Properties predicted by machine learning for known or invented materials.

the AlGa7O12(100) surface [P-1, #2] was studied in ML-r2SCAN meta-GGA, where its filled surface states above valence top equals 0.87 eV.
the CrNbO6Ti(110) surface [P4_2nm, #102] was studied in ML-r²SCAN+U, where its filled surface states above valence top equals 0.65 eV.
Within ML-r2SCAN meta-GGA, the AlBa2F7(10-2) surface [P2_1/c, #14] is found to have a filled surface states above valence top of 0.398 eV.
Within ML-r2SCAN meta-GGA, the CaNa2O8V2(0001) surface [P-3, #147] is found to have a filled surface states above valence top of 0.144 eV.
The (110) surface of NbAlO4 [I41md] was studied in ML-r²SCAN+U, where its filled surface states above valence top equals 0.181 eV.
Within ML-r2SCAN meta-GGA, the As2S8SiSr(112) surface [C2/m, #12] is found to have a filled surface states above valence top of 0.331 eV.
the CuSe3TlY(170) surface [Cmcm, #63] was studied in ML-r²SCAN+rVV10, where its filled surface states above valence top equals 0.186 eV.
Within ML-r²SCAN+rVV10, the (10-11) surface of Cs3Al2F9 [P63/mmc] is found to have a filled surface states above valence top of 0.416 eV.